ML estimates for real and hypothetical materials:

With ML-r²SCAN+rVV10, we obtain for a-Hf0.54Zr0.25Al0.21O1.6N0.2 (remark: a learned potential made the glass) a mass density (ρ) of 7.5 g cm⁻³. With ML-r2SCAN, we obtain for ScCo4Cd (F-43m) a plasma energy of 4.5 eV. Calculations on Hf7AlIn2CuN4 (C2/m) with ML-r2SCAN yield an estimated energy band gap of 0.0 eV. Calculations on ordered Cs0.5Na0.5CaBr3 (R3) with ML-r²SCAN+rVV10 yield an electron band mass of 0.4 m_0. Calculations on the (100) surface of RbLiMgPo2 (I-4m2) (from the bulk band edges) with ML-HSE06 yield a VBM depth below vacuum of 5.1 eV. Calculations on V_F^0 in FSi (Pnma) (F-rich) with ML-r2SCAN yield a formation energy of 4.9 eV. With ML-r²SCAN+rVV10, we obtain for CsDySb2Te5 (Pnma) a formation energy from the elements of -0.8 eV atom⁻¹. Calculations on LuYPt6 (Fm-3m) with ML-r2SCAN yield an estimated energy band gap of 0.0 eV. Calculations on ordered Hg0.5Zn0.5F2 (C2/c) with ML-HSE06 yield an estimated energy band gap of 3.9 eV. With ML-r2SCAN, we obtain for Ca2CuCoO3S(001) surface (P21/c) a γ_surf of 0.9 J/m². With ML-r2SCAN, we obtain for Co55Ga38Mo7 metallic glass (at.%) (remark: a learned potential made the glass) a mass density (ρ) of 8.7 g cm⁻³. Calculations on platinum manganese (MnPt) (Pnma) with ML-r2SCAN yield an electrical resistivity at 300 K of 22 μΩ·cm.